an orthorhombic B6CdO13Zn3(131) slab in Cmcm (from the bulk band edges) was studied in ML-HSE06, where its ionization energy equals 8.28 eV.
Within ML-HSE06, a monoclinic Cs2Mg2S3(001) slab in C2/m (from the bulk band edges) is found to have an ionization energy of 3.90 eV.
Within ML-r2SCAN, a rhombohedral La2MgNiO6(41-50) slab in R-3 (from the bulk band edges) is found to have an ionization energy of 6.34 eV.
Within ML-r2SCAN, an orthorhombic Ag3PS4(010) slab in Pmn21 (from the bulk band edges) is found to have an ionization energy of 5.69 eV.